Surrogate-model predictions for materials that may not exist (not simulated directly)

* NaNiAlBr6 in P312, trigonal: ML-HSE06 predicted band gap with spin-orbit coupling 3.57 eV
* K2Pb(OH)6 in R-3: ML-HSE06 predicted band gap with spin-orbit coupling 3.88 eV